Estimates, from a fitted model

For each compound: ML-estimated Debye temperature [K]; ML-estimated melting temperature [K]
Sn(WS4)2: 180 878
Ni4Sn1.4Sb10.6: 240 944
Al$_{13}$Gd: 430 1124
P42/mnm Ti2.3Ni2Sn0.7: 380 1547
SmRu2P2: 370 2026
Pb1.77Bi0.23Pd: 160 782
Al$_{2}$Si$_{2}$O$_{7}$ (Fd-3m, cubic): 950 1759
MnNiSr$_{3}$O$_{6}$: 430 1961
LiN$_{6}$: 340 399
CdCaSb: 220 1324
Mg$_{2.5}$Fe$_{0.5}$P$_{2}$O$_{8}$: 630 1497
Cu$_{0.97}$Ni$_{0.03}$: 350 1292
LiK$_{2}$P$_{2}$: 300 951
Cu$_{2}$Zr$_{4}$O (Fd-3m, cubic): 280 1684
LiPrTe2: 200 1516
I4/mmm CaRu2As2: 310 1684
Mn2Mo4Te8: 160 1244
Na$_{2}$Zn$_{2}$H$_{4}$C$_{6}$O$_{14}$: 380 715
Al$_{6}$Ga$_{3}$SiHgN$_{11}$: 650 1990
Pd$_{0.22}$Rh$_{0.78}$: 440 1967
Tm$_{7}$Mo$_{3}$: 210 1511
Eu2MnAs2: 230 1593
Co$_{0.2}$Ni$_{0.8}$: 460 1659
NbMnTaAlZr: 330 1729
GeRh0.0864Au0.9936: 190 755
AlHoGe: 340 1669
Sm3Si2Ge9: 310 1156
Rh$_{2}$Sn$_{5}$: 280 1294
Ca$_{10}$Ge$_{1.5}$Sb$_{1.5}$Pt$_{7}$: 230 1555
NaCu$_{0.96}$Ga$_{0.04}$Sb: 220 882
Ni$_{2}$C (I4/mmm, tetragonal): 450 1403
NiBSe: 360 1171